Output of a DFT surrogate:

When orthorhombic ordered Na2Hf0.5Zr0.5O3 in C222 is calculated with ML-r²SCAN, the r2SCAN-calculated ε_inf is 3.31.

When tetragonal IrW3 in I4/mmm is calculated with ML-r²SCAN, the G is 152 GPa.

When Mg3PdPt in Cmcm is calculated with ML-r2SCAN, from the Fermi surface, the mean intraband plasma frequency is 6.26 eV.

We ran ML-r2SCAN+rVV10 on orthorhombic As5H12O8V5 in C222_1 and found that its effective mass of electrons is 6.0 m₀.

When Ta2Ni/β-Ga2O3(010) is calculated with ML-r2SCAN with HSE06 band edges (remark: this method failed a lab check), the n-SBH is 0.20 eV.

We ran ML-r²SCAN on monoclinic Ag2Mo3Te4VZr6 in Pc and found that its incompressibility is 109 GPa.

We ran ML-r2SCAN+rVV10 on orthorhombic Cl3Fr4H in Cmmm and found that its effective mass of electrons is 0.55 m₀.

We ran ML-r²SCAN on cubic AlCuMgRh in F-43m and found that its ħω_p is 7.32 eV.

We ran ML-r2SCAN+U+rVV10 on triclinic CsCu6FeO9Rb4 (010) in P-1 (from the bulk band edges) and found that its ionization potential (IP) is 2.74 eV.

We ran ML-r²SCAN on triclinic Cr4GdNa5O16 in P1 and found that its effective mass of electrons is 9.6 m₀.

When N substituting for S (NS) in orthorhombic HS2Sb in Pnma (under the most favorable growth conditions for the defect) is calculated with ML-r2SCAN+rVV10 with HSE06 band edges (remark: further charges may be stable), the formation energy for EF in the middle of the band gap is 2.28 eV.

When the Al–K antisite pair in triclinic Al5AsGeKP3Rb3 in P1 (charge: 0) is calculated with ML-r2SCAN+rVV10, the total energy change on exchanging the positions of two nearby atoms is 2.35 eV.

When tetragonal Al21Pt8 (100) in I4_1/a is calculated with ML-r²SCAN, the γ_surf is 1.39 J/m2.

When a largely disordered AlY/HfO2 stack, with 2 interfacial O atoms per nm² is calculated with ML-r²SCAN (remark: a learned potential made the glass), the unrelaxed work of adhesion is 3.46 J/m2.

When BaSiO3(001) deposited on cubic ZnS(110) is calculated with ML-r2SCAN+rVV10 with HSE06 band edges, the barrier height for holes going from BaSiO3 to ZnS is -1.67 eV.

When amorphous Mg50Sn29Al21 oxide is calculated with ML-r2SCAN with HSE06's shift (remark: a learned potential made the glass; this method failed a lab check), the predicted optical gap E_opt from Tauc extrapolation is 3.43 eV.

We ran ML-r2SCAN+rVV10 on Cs8Te6Pd3Pt3C4 in C2 and found that its effective mass of electrons is 1.00 m₀.

When monoclinic GeP2Sc6Te3 in C2/m is calculated with ML-r²SCAN, the incompressibility is 80 GPa.

We ran ML-r²SCAN on ScRu/CdS(10-10) and found that its interfacial energy is -1.11 J/m2.

When VN(100)/monolayer WSSe (S side down) is calculated with ML-r2SCAN+rVV10, the rigid work of separation is 0.60 J/m2.

When orthorhombic CrO4Sr2 in Pna2_1 is calculated with ML-r2SCAN+U, the effective mass of electrons is 9.2 m₀.

When monoclinic Cl6KOs in C2/c is calculated with ML-r2SCAN+rVV10, the hole effective mass mh* is 5.0 m₀.

We ran an ML model of the study of adsorption in HSE06 (starting from r2SCAN+rVV10's structures) on monoclinic Cr5HfN4 (100) in C2/m and found that its adsorption energy E_ads of O at the HSE06 level is -1.36 eV.

When non-crystalline As51Ge27Se22 is calculated with ML-r2SCAN+D3 (remark: a learned potential made the glass), the ΔE_form is 0.01 eV per atom.